Learned estimates of DFT results for possibly hypothetical materials (not calculations):

Task: estimate the ML-DFT-r2SCAN result for the (10-11) surface plane of AlBe₂F₈K in R-3m, No. 166.
Answer: ionization potential (IP) 8.9 eV

Q: What does ML-r²SCAN+U+rVV10 give for the (001) surface plane of Mo₃O₄ in C2/c, No. 15?
A: The ionization potential (IP) is 4.7 eV.